Surrogate-model predictions

With ML-HSE06, we obtain for a sodium–tantalum defect pair (Na_i–Ta_Ga) in GaN (gallium(III) nitride) a binding energy for Ta_Ga²⁺ + Na_i¹⁺ → (Ta_Ga–Na_i)³⁺ (energy cost of separating the pair) of -0.83 eV.

With ML-predicted HSE06, we obtain for a manganese–manganese defect pair (Mn_i–Mn_i) in Si (silicon) a binding energy for Mn_i⁰ + Mn_i¹⁺ → (Mn_i–Mn_i)¹⁺ (energy cost of separating the pair) of 1.04 eV.

With ML-r²SCAN, we obtain for diffusion of the Mn_Zn-v_Zn complex in ZnSe (zinc(II) selenide) (charge state -1) a migration barrier of 1.4 eV.

Calculations on interstitial manganese (Mn_i) diffusion in 4H-silicon carbide in P63mc (charge state 0) with estimated r²SCAN yield a migration barrier of 2.47 eV.

Calculations on a chlorine–tantalum defect pair (Cl_i–Ta_Zn) in ZnO (zinc(II) oxide) with ML-predicted HSE06 yield a binding energy for Ta_Zn³⁺ + Cl_i¹⁺ → (Ta_Zn–Cl_i)⁴⁺ (energy cost of separating the pair) of -1.33 eV.

With estimated HSE06, we obtain for an oxygen–yttrium defect pair (O_i–Y_Hf) in monoclinic hafnia a binding energy for Y_Hf¹⁻ + O_i²⁻ → (Y_Hf–O_i)³⁻ (energy cost of separating the pair) of -0.07 eV.

Calculations on Ga on In's site next to Lu on Zn's site in InGaZnO4 in P2/m (an ordered alloy) with surrogate HSE06 yield a binding energy for Fermi level at the valence band maximum (energy cost of separating the pair) of -0.02 eV.

With ML-predicted HSE06, we obtain for Cr migration by the interstitial mechanism in ZrO2 in P21/c (monoclinic, charge +2) a migration barrier of 2.63 eV.

With estimated r²SCAN, we obtain for diffusion of the N_As-v_As complex in AlAs (aluminum arsenide) (charge state +1) a migration barrier of 2.68 eV.

Calculations on a silicon–fluorine defect pair (SiGa–FAs) in GaAs (gallium(III) arsenide) with surrogate HSE06 yield a binding energy for F_As⁰ + Si_Ga¹⁺ → (F_As–Si_Ga)¹⁺ (energy cost of separating the pair) of 0.58 eV.

With ML-estimated r²SCAN, we obtain for interstitial manganese (Mn_i) diffusion in zincblende boron arsenide in F-43m (charge state +2) a migration barrier of 1.95 eV.

Calculations on a niobium–fluorine defect pair (NbSi–FO) in α-quartz silicon dioxide with ML-HSE06 yield a binding energy for neutral pair from neutral constituents (energy cost of separating the pair) of 2.3 eV.

With surrogate HSE06, we obtain for an iron–chlorine defect pair (Fe_i–Cl_i) in InP (indium(III) phosphide) a binding energy for Cl_i¹⁺ + Fe_i¹⁺ → (Cl_i–Fe_i)²⁺ (energy cost of separating the pair) of 0.09 eV.

Calculations on a lithium–iron defect pair (LiAl–FeAl) in theta-aluminum oxide in C2/m with estimated HSE06 (remark: shallow levels aren't counted) yield an acceptor level (1-/0) above Ev of 1.25 eV.

With ML-HSE06, we obtain for a carbon–gallium defect pair (C_i–Ga_O) in β-gallium(III) oxide in C2/m a binding energy for Fermi level at the host's own trapped hole's level (energy cost of separating the pair) of -2.97 eV.

Calculations on a sodium–nitrogen defect pair (NaTi–NO) in rutile titania with surrogate HSE06 (remark: shallow levels aren't counted) yield a double donor level (1+/2+) above Ev of 1.69 eV.

With estimated HSE06, we obtain for Hf on Ge's site next to Sr on Ge's site in α-quartz GeO2 in P3121 (remark: shallow levels aren't counted) a donor level (0/1+) above Ev of 0.97 eV.

With surrogate HSE06, we obtain for a phosphorus–calcium defect pair (PS–CaMo) in molybdenite (molybdenum disulphide) in P63/mmc a binding energy for Ca_Mo⁰ + P_S¹⁻ + h⁺ → (Ca_Mo–P_S)⁰ (energy cost of separating the pair) of 1.19 eV.

With surrogate HSE06, we obtain for interstitial hafnium (Hf_i) diffusion in bixbyite scandia in Ia-3 (charge state +2) a migration barrier of 2.32 eV.

With estimated HSE06, we obtain for a hydrogen–silicon defect pair (H_i–Si_Ti) in tetragonal STO a binding energy for Fermi level at the conduction band minimum (energy cost of separating the pair) of 0.08 eV.

Calculations on a magnesium–hydrogen defect pair (Mg_i–H_i) in MgO (magnesia) with surrogate HSE06 (remark: shallow levels aren't counted) yield a transition level (1+/3+) above Ev of 3.37 eV.

With ML-predicted r²SCAN, we obtain for interstitial gold (Au_i) diffusion in GaP (gallium(III) phosphide) (charge state +1) a migration barrier of 0.55 eV.

Calculations on Cd on B's site next to Sb on B's site in h-BN in P63/mmc with ML-estimated HSE06 yield a binding energy for Fermi level in the middle of the gap (energy cost of separating the pair) of 1.25 eV.

With surrogate r²SCAN, we obtain for interstitial oxygen (O_i) diffusion in C54 titanium disilicide in Fddd a migration barrier of 1.05 eV.